Surrogate-model predictions for real and hypothetical materials (not first-principles results).

At the ML-DFT (r2SCAN) level, Ho2OsB6 (Pbam, No. 55) shows an interband ε2 (1.5 eV) of 12.6.

At the ML-DFT (r2SCAN) level, Ca2LaN3 (P-1, No. 2) shows a predicted least direct gap slope with log volume of 1.40 eV.

According to ML-r2SCAN shifted to the HSE06 gap, Cu2RhO2F (Pnma, No. 62) has a direct absorption at 589 nm of 3.4 per μm.

According to ML-DFT (r2SCAN), GaTe (R3m, No. 160) (at 300 kelvin) has a tunnelling percent of conductivity of 0.0.

According to ML-DFT (r2SCAN), Mn2NiGa (I-4m2, No. 119) has a resistivity times mean free path along best axis of 15.8 ×10⁻¹⁶ Ω m².

According to ML-DFT (r2SCAN), Y7SnS5 (Cmcm) has a states at Fermi level of 0.497 per eV per atom.

According to ML-DFT (r2SCAN), Ni4Pt7Ga6 (Im-3m, No. 229) has a mean sound speed of 2.40 km/s.

According to ML-DFT (r2SCAN), Mn2Ni9In (P4/mmm, No. 123) has an elastic constant (C44) of 127.0 GPa.

At the ML-r2SCAN+rVV10 level, MnGa2Sb2S2 (C2) (at 300 K) shows a heat capacity weighted anharmonic linewidth percent of frequency of 1.39.

According to ML-r2SCAN shifted to the HSE06 gap, TlZnP3O9 (Pbcm) has a birefringence at long wavelengths of 0.0155.

According to ML-DFT (r2SCAN), the CaCd2O3 (310) surface (Cmc21, No. 36) has a tensile surface stress averaged over directions of -0.25 N/m.

At the ML-DFT (r2SCAN) level, Y4CN5 (R-3m) shows a density of 5.19 g/cm³.

According to ML-DFT (r2SCAN), Ru4Al3Si (P4/mmm, No. 123) has a density of 8.24 g/cm³.

At the ML-DFT (r2SCAN) level, BaTa2O3(PO4)2 (R-3c, No. 167) shows a predicted gap slope with log volume of -2.17 eV.

According to ML-r2SCAN+rVV10, BaMnSi (P4/nmm, No. 129) has a Young's modulus of 55 GPa.

At the ML-DFT (r2SCAN) level, LaGd2(SSe4)4 (C2/m, No. 12) shows a predicted least direct gap slope with log volume of 1.06 eV.

According to ML-DFT (r2SCAN), LaRhF6 (R-3, No. 148) has a predicted least direct gap slope with log volume of -0.74 eV.

According to ML-r2SCAN+U, Ca2CoHgS4O16 (P-1) has a distance to the next conduction band of its spin of 0.88 eV.

According to ML-DFT (r2SCAN), Y3Ir4Zn (R-3m) has a universal anisotropy index of 0.228.

According to ML-DFT (r2SCAN), Sc5Pt4Bi (P4/mmm, No. 123) has a universal anisotropy index of 0.74.

According to ML-DFT (r2SCAN), Fe12V5O (C2/m) has a spin polarisation at Fermi level of -13 %.

According to ML-DFT (r2SCAN), Mn2Au6Ge (C2/m, No. 12) has a bulk over shear modulus of 5.22.

According to ML-hybrid DFT (HSE06), Sr3MgTiWO9 (P63mc, No. 186) has a refractive index of 1.98.

At the ML-r2SCAN+U level, BaNi2(VO4)2 (R-3) shows a magnetisation of 0.004 T.